Output of a DFT surrogate for possibly hypothetical materials (not first-principles results).

ML-r²SCAN with HSE06's shift run on amorphous Ge25Si37Se38 (remark: a learned potential made the glass; this method failed a lab check) finished: predicted Tauc band gap = 1.19 eV
ML-r2SCAN run on ScMg2In4 [Cmmm] finished: G = 25.1 GPa
ML-r2SCAN run on Ga24IrIn7N32 [P1] finished: optical dielectric constant calculated with r2SCAN = 6.83
ML-r2SCAN run on ZrO2 with a NbSi metal gate (remark: a learned potential made the glass; this method failed a lab check) finished: effective gate work function φm,eff = 4.03 eV
ML-TASK run on ZnSiBr6 [R-3] finished: predicted bandgap = 3.53 eV
ML-r2SCAN run on AuAl2LaCa2F14 [C2] finished: effective mass of electrons = 2.45 m_e
ML-r²SCAN+rVV10 run on monolayer MoTe2/HfSiS interface finished: energy per unit area to separate the interface into unrelaxed slabs = 0.32 J/m2
ML-r2SCAN run on Ta4Os4La3Sr5O24(1-11) surface [P1] finished: surface energy = 1.36 J/m2
ML-r²SCAN+rVV10 run on amorphous Si76Mo24 oxynitride with 23% N (remark: a learned potential made the glass) finished: gravimetric density = 3.16 g cm⁻³
ML-r²SCAN+rVV10 run on amorphous Si63B30In7 oxide (remark: a learned potential made the glass) finished: gravimetric density = 2.40 g cm⁻³
ML-r2SCAN run on Al2O3 with a crystalline Zr3HfN4 metal gate (remark: a learned potential made the glass; this method failed a lab check) finished: effective gate work function φm,eff = 4.02 eV
ML-r²SCAN+rVV10, quasi-harmonic to first order run on CsInTe2 [I-4m2] finished: average linear CTE at room temperature (r2SCAN) = 19.6 ×10⁻⁶ K⁻¹
ML-r2SCAN run on K2Na2CeO4 [C2/m] finished: effective mass of electrons = 30 m_e
ML-r2SCAN run on TiMg2O4(100) surface [Fd-3m] finished: ionization potential (IP) = 7.75 eV
ML-HSE06 run on amorphous Sb9As3Te88 (remark: a learned potential made the glass) finished: predicted bandgap energy with band tails omitted = 1.08 eV
ML-r²SCAN and HSE06 run on Sn2Cd3La3P3O5 [P-1] finished: low-frequency dielectric constant = 24.0
ML-HSEsol run on SiTeBr2 [C2/c] finished: predicted bandgap = 2.86 eV
ML-r²SCAN+rVV10 with HSE06 band edges run on ScBiTe3 [R3m], Sb-for-Te substitution (Sb_Te) (remark: further charges may be stable) finished: (-1/0) CTL above the VBM = 0.00 eV
ML-r2SCAN run on YCoSn2 [Immm], (101) surface finished: E_vac − EF = 3.59 eV
ML-DD-RSH-CAM run on BeGeAsP [Cc], Li on Be's site (remark: further charges may be stable) finished: (-1/0) CTL above the VBM = 0.02 eV
ML-r2SCAN run on Mn2Cr4DyGe6(021) surface [Cmm2] finished: surface energy = 1.26 J/m2
ML-r2SCAN run on TiTe3C2S2 [P3m1] finished: K0 = 24.5 GPa
ML-r²SCAN with HSE06 band edges run on La2Sb/4H-SiC (0001) Schottky contact (remark: this method failed a lab check) finished: Ec − EF at the interface = 1.00 eV
ML-HSE06 run on PtZnF6 [R-3] finished: electronic dielectric constant = 2.75
ML-r²SCAN+rVV10 with HSE06 band edges run on Zr (10-11)/ZrGeO4 (112) contact, coincidence cell 2 (remark: this method failed a lab check) finished: Ec − EF at the interface = 1.13 eV
ML-r²SCAN+rVV10 run on AlGa2Sb3 [Cc], (010) surface finished: ionization potential (IP) = 4.82 eV
ML-r²SCAN+rVV10 run on Zr (0001)/ThOTe (001) interface, coincidence cell 2 (remark: this method failed a lab check) finished: ideal work of separation (W_sep) = 1.53 J/m2
an ML model of the study of a defect (r²SCAN+rVV10, against HSE06's band edges) run on Zn2TeSe [R3m], interstitial H (remark: further charges may be stable) finished: defect formation energy E_f (EF at midgap, most favorable chemical potentials) = 2.03 eV
ML-r²SCAN+rVV10 with HSE06 band edges run on monolayer SnSe2/Nb2CS2 interface (remark: this method failed a lab check) finished: Ec − EF at the interface = 0.64 eV
ML-r²SCAN with HSE06 band edges run on Zn2PO3N [Pnma], interstitial O, in the growth that favours it most (remark: further charges may be stable) finished: formation energy with the Fermi level at midgap = 4.28 eV
ML-r²SCAN+rVV10 with HSE06 band edges run on monolayer phosphorene/NbS2 interface (remark: this method failed a lab check) finished: Ec − EF at the interface = 1.34 eV
ML-r²SCAN+rVV10 run on AgCu4LiFr2Cl8 [C222_1] finished: effective mass of electrons = 0.49 m_e